# Learned estimates of DFT results (not simulated directly)

1. Y6As3TeS2 (space group C2/m, #12): ML-DFT (PBEsol) bulk modulus 84 GPa
2. La2NbO5 (lanthanum niobium oxide) (space group P21/c, #14), 300 K: ML-r2SCAN meta-GGA isotopically pure lattice thermal conductivity 2.5 W/(m K)
3. CuAu(101) on top of Hf-terminated SrHfO3(101) (orthorhombic perovskite structure): ML-r2SCAN+rVV10 (remark: this method failed a lab check) work of separation 1.2 J/m²
4. amorphous Ge0.7Ta0.3O2.15/4H-SiC heterojunction: ML-r2SCAN with hybrid band edges (remark: a learned potential made the glass; this method failed a lab check) electron barrier 0.6 eV
5. Zr7TiC8 (zirconium titanium carbide) (space group Fm-3m, #225): ML-r2SCAN meta-GGA predicted band gap 0.0 eV
6. Yb2CdGe2 (ytterbium cadmium germanide) (space group P4/mbm, #127): ML-r2SCAN meta-GGA bulk modulus 63 GPa
7. ZnCu2GeSe2S2 (space group Pmn21, #31), Al at the Ge position: ML-HSE06 hybrid DFT (remark: further charges may be stable) transition level above valence band (0/-1) 0.1 eV
8. InGaSb4 (space group P-3m1): ML-r2SCAN+rVV10 formation energy 0.0 eV/atom